Learned estimates of DFT results for real and hypothetical materials (not simulated directly).

## Hf4Si4PdPt15 in Cmme
ML-DFT-r2SCAN results
B0: 228 GPa

## 34.1Al₂O₃·24.6Y₂O₃·41.3HfO₂ glass
ML-DFT-r2SCAN results
remark: a learned potential made the glass
zero-frequency dielectric constant: 14.7

## TaN(11-20) (P-62m)/tetragonal SnO₂(100) stack, fit 3
ML-r²SCAN+rVV10 with HSE06 band edges results
remark: this method failed a lab check
n-type barrier height: 0.00 eV

## Si(001) covered by TiTe
ML-r²SCAN with HSE06 band edges results
remark: this method failed a lab check
n-type barrier height: 0.33 eV